Estimated by a model fitted to DFT

polar orthorhombic HfO2, Te at an O site next to a vacant O site by estimated HSE06 => energy lowering upon pairing, Te_O(0) + v_O(-2) → Te_O–v_O(-2) 1.25 eV
wurtzite GaN, nearest-neighbour configuration of Zn occupying one Ga site and one Y atom in place of a host Ga atom by estimated HSE06 => binding energy at E_F = the valence band's top 0.12 eV
α-quartz SiO2, Sr at a Si site beside a Li_Si substitution by surrogate HSE06 => pair binding energy at total charge -4 -1.04 eV
zinc-blende AlAs, complex of a germanium atom occupying an aluminum site and a strontium atom occupying an aluminum site by ML-estimated HSE06 => charge-conserving binding energy for Ge_Al(+1) + Sr_Al(+1) → Ge_Al–Sr_Al(+2) -0.08 eV
zinc-blende GaAs, Li at an interstitial site immediately neighbouring the Be_i defect by ML-predicted HSE06 => neutral binding energy 0.35 eV
HfZrO4 [Pc], one La atom in place of a host Hf atom next to a single B atom replacing Hf, an ordered alloy by ML-HSE06 => binding energy (positive if they attract) (B_Hf(-3) + La_Hf(-1) → B_Hf–La_Hf(-4)) 0.06 eV
wurtzite AlN, Zn on Al's site next to interstitial Fe by ML-HSE06 => binding energy (positive if they attract) (Zn_Al(-1) + Fe_i(+1) → Zn_Al–Fe_i(0)) 0.94 eV
diamond, complex of B on the C site and a Lu atom occupying a C site by estimated HSE06 => binding energy of the neutral pair 3.52 eV
monoclinic ZrO2, nearest-neighbor pair of indium replacing a zirconium atom and a Ba_Zr substitution by ML-HSE06 => binding energy, neutral complex from neutral partners 1.06 eV
CuAu-I ordered InGaAs2, nearest-neighbour pair of Zn occupying one Ga site and Ca substituting for Ga, an ordered alloy by ML-predicted HSE06 => binding energy (positive if they attract) (Ca_Ga(-1) + Zn_Ga(-1) + 2 h⁺ → Ca_Ga–Zn_Ga(0)) -0.01 eV
quartz-type GeO2, substitutional Al on the Ge site in the first coordination shell of one Fe atom in an interstitial position by ML-estimated HSE06 => binding energy of the 0 complex 1.11 eV
HfSiO4 [I41/amd], F_O-Mn_Hf pair by ML-HSE06 => fixed-charge binding energy for F_O(+1) + Mn_Hf(-2) → F_O–Mn_Hf(-1) 1.31 eV
rhombohedral LaAlO3 [R-3c], Si on O's site next to interstitial Cr by surrogate HSE06 => reaction energy gain for Si_O(0) + Cr_i(+2) → Si_O–Cr_i(+2) 1.63 eV
ZrSiO4 [I41/amd], complex of a N_O substitution and interstitial chlorine by ML-predicted HSE06 => pair binding energy (N_O(+3) + Cl_i(+1) → N_O–Cl_i(+4)) 0.68 eV
θ-Al2O3 [C2/m], F on the O sublattice next to an interstitial Mn atom by ML-estimated HSE06 => neutral-state association energy 1.26 eV
4H-SiC [P63mc], O_C-Sc_Si complex by ML-HSE06 => binding energy (positive if they attract) (between neutral defects) 3.86 eV
bixbyite In2O3, Li on the In sublattice paired with a single Be interstitial at nearest-neighbour distance by estimated HSE06 => pair binding energy (Li_In(-1) + Be_i(+2) → Li_In–Be_i(+1)) 2.11 eV
germanium, complex of a La_Ge substitution and a Si_Ge substitution by ML-HSE06 => binding energy (positive if they attract) (Fermi level at the valence band's top) 0.21 eV
tetragonal rutile SnO2, Sb at a site normally held by Sn paired with an interstitial Ni atom at nearest-neighbour distance by ML-HSE06 => binding energy for Sb_Sn(+1) + Ni_i(+2) → Sb_Sn–Ni_i(+3) -0.84 eV
c-Si, Ag on Si's site next to interstitial Co by ML-estimated HSE06 => binding energy (positive if they attract) (between neutral defects) 1.4 eV
hexagonal La2O3, B on La's site next to interstitial Cl by surrogate HSE06 => fixed-charge binding energy (q = -3) 1 eV
β-Si3N4 [P63/m], Zn_Si-H_i pair by ML-estimated HSE06 => neutral-state association energy 4.58 eV
orthorhombic Si2N2O, F_i interstitial beside Ga substituting for Si by ML-estimated HSE06 => energy released by the reaction Ga_Si(0) + F_i(0) → Ga_Si–F_i(0) 1.22 eV
beta-Ga2O3, Cl on O's site next to interstitial Be by ML-HSE06 => energy gain upon Cl_O(+1) + Be_i(0) → Cl_O–Be_i(+1) 0.05 eV